Surrogate-model predictions

We ran ML-predicted HSE06 on Ba on Ga's site next to Ca on Ga's site in β-Ga2O3 (C2/m) (remark: shallow levels aren't counted) and found that its (0/-) acceptor level above the valence band is 1.43 eV.

When Ti on Ga's site next to interstitial Co in wurtzite GaN (P63mc) is calculated with ML-estimated HSE06 (remark: shallow levels aren't counted), the (3+/2+) triple donor level above the valence band is 0.79 eV.